Learned estimates of DFT results for real and hypothetical materials (not simulated directly)

ML-r2SCAN meta-GGA run on HfZn3 (Pmmn) finished: reflectance at a wavelength of 550 nm = 53 %
ML-r²SCAN+rVV10 run on hexagonal ScAl3C3 (0001)/cubic BAs (111)A, coincidence cell 3 finished: interfacial dipole shift = -2.7 eV